Machine-learning estimates, not calculations

- body-centered tetragonal Pa (101) with a β-Co (111) overlayer: estimated r2SCAN+rVV10 work of separation 5.07 J/m²
- Pm-3m CoGa(110) on Pnma SrHfO3(101): estimated r2SCAN+rVV10 (remark: this method failed a lab check: work of separation) work of separation 1.39 J/m²
- Mn5Si3-type Y5Si3 (10-10) with a hexagonal Cd (0001) overlayer: estimated r2SCAN+rVV10 work of separation 1.94 J/m²
- P63/mmc Be(0001) on P4/mmm FePt(101): estimated r2SCAN+rVV10 work of separation 4.18 J/m²